These calculated values have been blurred a little, so none is exact

Formula	Symmetry	System	Functional	Remark	Result
wurtzite AlN	P63mc	Sc substituting for Al	approximate HSE06	at or just beyond a band edge in HSE06	energy of the 0/-1 transition above the valence band top 5.11 eV
monoclinic ZrO2	P21/c	single Nb atom replacing Zr with a single Cl atom replacing O as its nearest neighbour	approximate HSE06	-	binding energy (attraction positive) for Cl_O(+1) + Nb_Zr(0) → Cl_O–Nb_Zr(+1) 0.07 eV